# Output of a DFT surrogate for materials that may not exist

Formula & Theory & Remark & Schottky barrier height for electrons [eV] \\
\hline
NiSi$_{2}$(111) on a SrBi$_{2}$Ta$_{2}$O$_{9}$(100) substrate, coincidence cell 2 & ML-r²SCAN+rVV10 with HSE06 band edges & this method failed a lab check & 0.6 \\
Pnma PtSi(100) on R-3m Bi2Se3(0001) & ML-r²SCAN+rVV10 with HSE06 band edges & this method failed a lab check & -0.8 \\
ZrSi(001) on a BaBiO$_{3}$(111) substrate & ML-r²SCAN+rVV10 with HSE06 band edges & this method failed a lab check & -0.4 \\
Cu$_{2}$SnTe$_{3}$(010) on a SrTa$_{2}$O$_{6}$(001) substrate & ML-r²SCAN+rVV10 with HSE06 band edges & this method failed a lab check & 1.1 \\